Surrogate-model predictions

- ScPt3(111) on Rh(100): estimated r2SCAN+rVV10 ideal work of separation 4.3 J m⁻²
- P-62m CaAgP(10-10) on P-62m CaAgAs(10-10): estimated r2SCAN+rVV10 ideal work of separation 2.5 J m⁻²
- WSi2(110) on SrZnF4(001): estimated r2SCAN+rVV10 (remark: this method failed a lab check: work of separation) ideal work of separation 1.1 J m⁻²
- Ir(110) on Ti(0001): estimated r2SCAN+rVV10 ideal work of separation 6.8 J m⁻²
- LaMg3(110) on K3AuO(100): estimated r2SCAN+rVV10 (remark: this method failed a lab check: work of separation) ideal work of separation 0.8 J m⁻²
- Pnma HfSi(001) on Cmmm BiTi8O7(010): estimated r2SCAN+rVV10 ideal work of separation 1.9 J m⁻²
- I4/mmm In(001) on I4/m Nb5Te4(110): estimated r2SCAN+rVV10 ideal work of separation 0.7 J m⁻²
- Ti5Al2C3(0001) on cubic GeTe(100): estimated r2SCAN+rVV10 (remark: this method failed a lab check: work of separation) ideal work of separation 3.2 J m⁻²
- IrGe4(10-11) on NbRu(101): estimated r2SCAN+rVV10 ideal work of separation 3.4 J m⁻²
- Fm-3m ThN(110) on F-43m BN(110): estimated r2SCAN+rVV10 (remark: this method failed a lab check: work of separation) ideal work of separation 2.1 J m⁻²
- AgGaTe2(110) on CdSnAs2(110): estimated r2SCAN+rVV10 ideal work of separation 1.1 J m⁻²
- Cr2AlC(0001) on GaF3(0001): estimated r2SCAN+rVV10 (remark: this method failed a lab check: work of separation) ideal work of separation 2.1 J m⁻²